Formula & Method & Remark & Unrelaxed work of separation [J/m2] \\
\hline
Cu3Au on amorphous Al2O3 & ML-r²SCAN & a learned potential made the glass & 0.94 \\
AlCa/a-HfSiO4 interface & ML-r²SCAN & a learned potential made the glass & 2.18 \\